Task: estimate the ML-r2SCAN+rVV10 result for Tl2ZrF6 [Fm-3m].
Answer: E(VB) − E(VB−1) 0.140 eV

Task: estimate the ML-r2SCAN meta-GGA result for Rb2O2H2SeF4 [Cmc21].
Answer: E(VB) − E(VB−1) 0.002 eV

Q: What does ML-r2SCAN+rVV10 give for Se11H8N2OPbS [P-1]?
A: The E(VB) − E(VB−1) is 0.026 eV.

Task: estimate the ML-r2SCAN+rVV10 result for Na3YU2Te6 [C2/m].
Answer: E(VB) − E(VB−1) 0.005 eV